ML-r²SCAN predicts that crystalline Ni3Ta on amorphous Al2O3 (remark: a learned potential made the glass) has a unrelaxed work of separation of 2.64 J/m². ML-r2SCAN+rVV10 predicts that Fm-3m Na2Te(110) on I4/mmm Bi2O2Te(101), fit 3 (remark: this method failed a lab check) has a work of separation of 0.57 J/m².